Task: estimate the ML-DFT (r2SCAN) result for NiTi/amorphous HfO2, with 2 O/nm² at the interface (remark: a learned potential made the glass; this method failed a lab check).
Answer: effective work function 3.8 eV

Q: What does ML-DFT (r2SCAN) give for NiP3 on BeTe(001)?
A: The interface energy is 0.9 J/m².

Task: estimate the ML-r2SCAN+rVV10 with HSE06 band edges result for Pm-3m TiRe(110) on Cmcm YBO3(100) (remark: this method failed a lab check).
Answer: electron barrier 2.7 eV

Q: What does ML-r2SCAN+rVV10 give for a (0001)-oriented W2ZrO8 surface in P-3m1, #164 (from the bulk band edges)?
A: The ionization potential is 9.3 eV.